Estimates from a network trained on simulations for known or invented materials (not first-principles results)

Ag3AsS4 [Pmn21], (010) surface, from the bulk band edges / ML-r2SCAN meta-GGA / VBM depth below vacuum: 5.8 eV
interface of ZnxMg1−xSe (x = 0.75) with HgxMg1−xS (x = 0.375) on In0.5625Al0.4375As(001) / ML-HSE06 with spin–orbit coupling (remark: this method failed a lab check) / valence band lineup (Zn0.75Mg0.25Se measured from Hg0.375Mg0.625S): 0.5 eV
BiN [Pm-3n] / ML-DD-r2SCANH / predicted VBM–CBM gap: 0.6 eV
rhombohedral CuGaO2(01-12) on a monoclinic Bi2In4S9(100) substrate / ML-r2SCAN+rVV10 with HSE06 band edges / valence band lineup (CuGaO2 measured from Bi2In4S9): 1.1 eV